Properties predicted by machine learning for real and hypothetical materials.

## PtHf2S5 (P-1)
ML-r²SCAN+rVV10 results
vibrational free energy at 200 K: 19.9 meV atom⁻¹

## Ag3SrRbSe3 (P1, #1)
ML-r²SCAN+D4 results
crystal density: 5.81 g/cm^3